Formula  Symmetry  Method  Remark  Maximum zone-center phonon frequency (no LO-TO splitting) [cm⁻¹]
ordered Mg0.5Cd0.5Sb2  R3m  ML-r²SCAN+rVV10  without LO-TO splitting  226